MoFeGa12BeYb3 in I212121 / ML-r2SCAN / average sound velocity 2.80 km s⁻¹
PtPdFe4 in F-43m / ML-r2SCAN / average sound velocity 3.05 km s⁻¹
Ba2LaWO6 in C2/m / ML-r²SCAN+U / average sound velocity 2.62 km s⁻¹
SmKTl2Cl6 in Fm-3m / ML-r²SCAN+rVV10 / average sound velocity 1.63 km s⁻¹
C6H10N2S2 in C2/c / ML-r²SCAN+rVV10 / average sound velocity 2.30 km s⁻¹
Sr2CuAg2 in C2/m / ML-r2SCAN / average sound velocity 1.90 km s⁻¹
WBa2O5 in Cmc21 / ML-r2SCAN / average sound velocity 2.40 km s⁻¹
Ca2CuZn3 in P6/mmm / ML-r2SCAN / average sound velocity 2.52 km s⁻¹